Within ML-DFT (r2SCAN), Pb₂PtFeTa₂ (I4̄2d) is found to have a polaronic hole mass of 1.44 m₀.

Ga₄PtO₇ (Pmn2₁) was studied in ML-DFT (r2SCAN), where its polaronic hole mass equals 12.0 m₀.

Al₅La₃O₁₂ (Ia3̄d) was studied in ML-DFT (r2SCAN), where its polaronic hole mass equals 5.7 m₀.

Zn₃Be₁₄K₂P₁₂ (P1̄) was studied in ML-DFT (r2SCAN), where its polaronic hole mass equals 0.90 m₀.

Li₈Cd₄GePt₃O₁₆ (P1̄) was studied in ML-DFT (r2SCAN), where its polaronic hole mass equals 5.1 m₀.

Within ML-DFT (r2SCAN), BiGa₃YbTb₉O₂₁ (P2₁2₁2₁) is found to have a polaronic hole mass of 8.7 m₀.

SnZn₂GeP₄ (I4̄) was studied in ML-DFT (r2SCAN), where its polaronic hole mass equals 0.347 m₀.

Within ML-r²SCAN+rVV10 and r²SCAN, Ag₆Ca₃Se₂S₄ (P2₁/c) is found to have a polaronic hole mass of 0.97 m₀.

LaHBr₂ (P6₃/mmc) was studied in ML-r²SCAN+rVV10 and r²SCAN, where its polaronic hole mass equals 4.1 m₀.

Nb2Mo3O14 (Pm) was studied in ML-DFT (r2SCAN), where its polaronic hole mass equals 9.3 m₀.

Within ML-r²SCAN+rVV10 and r²SCAN, SnZrTe₄ (Cmc2₁) is found to have a polaronic hole mass of 0.42 m₀.

Sn₂CdBeP₄ (P1) was studied in ML-r²SCAN+rVV10 and r²SCAN, where its polaronic hole mass equals 0.300 m₀.

Within ML-DFT (r2SCAN), SnSc₂O₅ (Pnma) is found to have a polaronic hole mass of 4.9 m₀.

Within ML-DFT (r2SCAN), Cu2FeBS4 (I-4) is found to have a polaronic hole mass of 1.05 m₀.

Ge₂As₆S₃O₉ (Cm) was studied in ML-r²SCAN+rVV10 and r²SCAN, where its polaronic hole mass equals 3.8 m₀.

Within ML-r²SCAN+rVV10 and r²SCAN, GaScS₂ (P6₃/mmc) is found to have a polaronic hole mass of 0.339 m₀.

ZnGa2Te3S (P1) was studied in ML-DFT (r2SCAN), where its polaronic hole mass equals 0.40 m₀.

Within ML-DFT (r2SCAN), CuK₃Ge₄ (Pmmn) is found to have a polaronic hole mass of 1.50 m₀.

Within ML-r²SCAN+rVV10 and r²SCAN, TbLaTe3 (R3m) is found to have a polaronic hole mass of 0.48 m₀.

Within ML-DFT (r2SCAN), Mn5ZrTi4O15 (Cmm2) is found to have a polaronic hole mass of 5.4 m₀.

Within ML-r²SCAN+rVV10 and r²SCAN, AcCsSe₂ (R3̄m) is found to have a polaronic hole mass of 1.99 m₀.

GaBeAgSe₃ (Cm) was studied in ML-r²SCAN+rVV10 and r²SCAN, where its polaronic hole mass equals 0.82 m₀.

ScSeBr (P3m1) was studied in ML-r²SCAN+rVV10 and r²SCAN, where its polaronic hole mass equals 0.92 m₀.

Within ML-r²SCAN+rVV10 and r²SCAN, ScSeF (P3m1) is found to have a polaronic hole mass of 0.83 m₀.